| compound | theory | remark | gate electrode EWF [eV] |
|---|---|---|---|
| a-HfO2 with a crystalline RhN overlayer | ML-DFT (r2SCAN) | a learned potential made the glass; this method failed a lab check | 4.54 |
| a-HfO2 with an Au3Sr overlayer, with 2 interfacial O atoms per nm² | ML-DFT (r2SCAN) | a learned potential made the glass; this method failed a lab check | 4.25 |
| crystalline Ti3MoC4 on amorphous HfO2 | ML-DFT (r2SCAN) | a learned potential made the glass; this method failed a lab check | 4.34 |
| SbSr on amorphous ZrO2 | ML-DFT (r2SCAN) | a learned potential made the glass; this method failed a lab check | 3.65 |